Estimated by a model fitted to DFT

Compound; Space group; System; Method; Remark; Result
germanium (Ge); -; complex of a B substitutional and Be at an interstitial site (B_Ge–Be_i); surrogate HSE06 hybrid DFT; -; binding energy (positive if they attract) (B_Ge(-1) + Be_i(+2) → B_Ge–Be_i(+1)) 0.78 eV
gallium arsenide (GaAs); -; complex of a Mg dopant on a Ga site and a Ni dopant on a Ga site (Mg_Ga–Ni_Ga); ML-HSE06 hybrid DFT; -; binding energy (positive if they attract) (Mg_Ga(-1) + Ni_Ga(-1) → Mg_Ga–Ni_Ga(-2)) -0.24 eV
rutile tin dioxide; -; diffusion of the Sb_Sn-V_Sn complex, charge state -3; ML-estimated HSE06 hybrid DFT; -; migration barrier 3.02 eV
gallium nitride (GaN); -; diffusion of interstitial B, charge state -1; ML-HSE06 hybrid DFT; -; migration barrier 1.74 eV
aluminum nitride (AlN); -; complex of an As dopant on a N site and a Se dopant on a N site (As_N–Se_N); ML-estimated HSE06 hybrid DFT; shallow levels aren't counted; transition level above valence band (+1/0) 5.18 eV
2H-WS2; P63/mmc; Se on S's site next to Ta on W's site; ML-HSE06 hybrid DFT; -; binding energy (positive if they attract) (between neutral defects) -0.06 eV
monoclinic gallium oxide; -; complex of a Re dopant on a Ga site and a Zn dopant on a Ga site (Re_Ga–Zn_Ga); surrogate HSE06 hybrid DFT; -; binding energy (positive if they attract) (between neutral defects) 3.14 eV
zircon (ZrSiO4); -; complex of a Hf dopant on a Si site and a Hf dopant on a Zr site (Hf_Si–Hf_Zr); ML-HSE06 hybrid DFT; shallow levels aren't counted; transition level below conduction band (+1/0) 6.22 eV
ferroelectric orthorhombic hafnium oxide; -; complex of the Hf vacancy and the O self-interstitial (V_Hf–O_i); estimated HSE06 hybrid DFT; shallow levels aren't counted; transition level above valence band (-4/-6) 3.1 eV
zinc oxide (ZnO); -; complex of an As dopant on a Zn site and an Y dopant on a Zn site (As_Zn–Y_Zn); ML-HSE06 hybrid DFT; -; binding energy (positive if they attract) (between neutral defects) -0.07 eV
ordered Hf0.5Zr0.5O2; Pc, monoclinic; complex of a Li dopant on a Zr site and a Si dopant on a Zr site (Li_Zr–Si_Zr), ordered alloy; ML-HSE06 hybrid DFT; -; binding energy (positive if they attract) (between neutral defects) 1.22 eV
rhombohedral perovskite lanthanum aluminate; -; complex of a Zn dopant on a La site and Cl at an interstitial site (Zn_La–Cl_i); surrogate HSE06 hybrid DFT; -; binding energy (positive if they attract) (Zn_La(0) + Cl_i(+2) → Zn_La–Cl_i(+2)) 1.46 eV
bixbyite indium oxide; Ia-3, cubic; complex of a Mo dopant on an In site and the O vacancy (Mo_In–V_O); ML-estimated HSE06 hybrid DFT; -; binding energy (positive if they attract) (Mo_In(+1) + v_O(+1) + e⁻ → Mo_In–v_O(+1)) 0.37 eV
cubic diamond (carbon); -; complex of a N substitutional and F at an interstitial site (N_C–F_i); ML-estimated HSE06 hybrid DFT; shallow levels aren't counted; transition level above valence band (-1/-2) 5.21 eV
diamond cubic Si; Fd-3m; interstitial Na next to interstitial vanadium (V, which isn't a vacancy); ML-HSE06 hybrid DFT; -; binding energy (positive if they attract) (Na_i(+1) + vanadium_i(+1) → Na_i–vanadium_i(+2)) -0.06 eV
4H-SiC; P63mc; F on C's site next to interstitial C; ML-predicted HSE06 hybrid DFT; shallow levels aren't counted; transition level above valence band (0/-1) 2.63 eV
cubic calcium fluoride; -; complex of a Zn dopant on a Ca site and N at an interstitial site (Zn_Ca–N_i); ML-predicted HSE06 hybrid DFT; -; binding energy (positive if they attract) (Zn_Ca(0) + N_i(-1) → Zn_Ca–N_i(-1)) 0.71 eV
zircon-type hafnium silicate; -; diffusion of the P_O-V_O complex, charge state 0; ML-predicted HSE06 hybrid DFT; -; migration barrier 3.4 eV
tetragonal SrTiO3; I4/mcm; K on Sr's site next to Zn on Sr's site; ML-predicted HSE06 hybrid DFT; -; binding energy (positive if they attract) (K_Sr(-1) + Zn_Sr(-2) → K_Sr–Zn_Sr(-3)) -0.13 eV
beta-Si3N4; P63/m; Ca on Si's site next to Sn on Si's site; surrogate HSE06 hybrid DFT; shallow levels aren't counted; transition level above valence band (+1/0) 0.31 eV
cubic boron arsenide; -; complex of a N dopant on an As site and an O dopant on an As site (N_As–O_As); estimated HSE06 hybrid DFT; -; binding energy (positive if they attract) (N_As(0) + O_As(+1) → N_As–O_As(+1)) 0.4 eV
magnesium oxide (MgO); -; complex of a B dopant on a Mg site and C at an interstitial site (B_Mg–C_i); surrogate HSE06 hybrid DFT; shallow levels aren't counted; transition level above valence band (-1/-3) 6.43 eV
alpha-quartz SiO2; P3221; Mg on Si's site next to Re on Si's site; ML-HSE06 hybrid DFT; -; binding energy (positive if they attract) (Mg_Si(-2) + Re_Si(+1) → Mg_Si–Re_Si(-1)) 2.39 eV
molybdenite (molybdenum disulfide); P63/mmc, hexagonal; complex of a F dopant on a S site and a Mg dopant on a Mo site (F_S–Mg_Mo); estimated HSE06 hybrid DFT; -; binding energy (positive if they attract) (F_S(+1) + Mg_Mo(-2) → F_S–Mg_Mo(-1)) 2.14 eV
zinc-blende AlAs; F-43m; B on Al's site next to a vacancy of Al; ML-HSE06 hybrid DFT; -; binding energy (positive if they attract) (B_Al(0) + v_Al(-2) → B_Al–v_Al(-2)) 0.13 eV
α-alumina; R-3c, rhombohedral; complex of a Ca dopant on an Al site and a Sr dopant on an Al site (Ca_Al–Sr_Al); surrogate HSE06 hybrid DFT; -; binding energy (positive if they attract) (between neutral defects) 0.93 eV
cadmium telluride (CdTe); -; diffusion of the Si_Cd-V_Cd complex, charge state 0; ML-predicted HSE06 hybrid DFT; -; migration barrier 1.98 eV
cubic scandium oxide; Ia-3, cubic; complex of a Cl dopant on an O site and the Sc vacancy (Cl_O–V_Sc); estimated HSE06 hybrid DFT; -; binding energy (positive if they attract) (Fermi level at the conduction band's bottom) 1.7 eV
CuAu-type In0.5Ga0.5As; -; complex of a S dopant on an As site and Fe at an interstitial site (S_As–Fe_i), ordered alloy; surrogate HSE06 hybrid DFT; -; binding energy (positive if they attract) (Fermi level at the conduction band's bottom) 0.06 eV
monoclinic zirconia; -; complex of a Ba dopant on a Zr site and a Ca dopant on a Zr site (Ba_Zr–Ca_Zr); ML-predicted HSE06 hybrid DFT; shallow levels aren't counted; transition level above valence band (+1/0) 0.68 eV
zinc selenide (ZnSe); -; diffusion of interstitial Ta, charge state +1; ML-estimated HSE06 hybrid DFT; -; migration barrier 1.19 eV
gallium phosphide (GaP); -; complex of K at an interstitial site and Li at an interstitial site (K_i–Li_i); ML-HSE06 hybrid DFT; shallow levels aren't counted; transition level above valence band (+2/0) 2.15 eV